LiSm₂CsSe₄ (130) surface (space group #63) by ML-r2SCAN+rVV10 (remark: 4f levels left out) -> ionization potential 4.88 eV
AgZnF₄ (space group #12) by ML-r2SCAN meta-GGA (remark: without LO-TO splitting) -> ω_max(Γ) 481 cm^-1